According to ML-DFT (r2SCAN), Mg3SbPdAu6 (space group Immm) has a plasmonic FOM (−Re ε/Im ε) at 633 nm of 0.67.
According to ML-DFT (r2SCAN), monoclinic Ni₇Sn₈ (space group P2/m) has a T_Debye of 330 K.
According to ML-DFT (r2SCAN), rhombohedral Sn₂Al₃MoS₈ (space group R3̄m) has a paramagnetic Curie temperature θp of -59 K.
At the ML-r²SCAN shifted to the HSE06 gap level, Dy3YAg4Te8 (space group C222) shows a η_max of an ideal 0.5 μm thick solar cell (direct transitions only) of 16.1 %.
At the ML-DFT (r2SCAN) level, tetragonal HfMg₃Pt₁₂ (space group P4/mmm) shows a width of the hyperbolic region of 0.000 eV.
At the ML-DFT (r2SCAN) level, Zn2InSi5 (space group Immm) shows a reflectivity at 650 nm of 61.3 %.
At the ML-DD-r²SCANH with spin-orbit coupling level, monoclinic Ag₂Al₂GeS₆ (space group Cc) shows a DD-r²SCANH direct–fundamental gap difference Eg,dir − Eg of 0.023 eV.
According to ML-DFT (r2SCAN), monoclinic Ca₅Hf₅Zn₃Ag₅Pt₂ (space group Cm) has a product of resistivity and electron mean free path along the most favourable axis of 20.7 ×10⁻¹⁶ Ω m².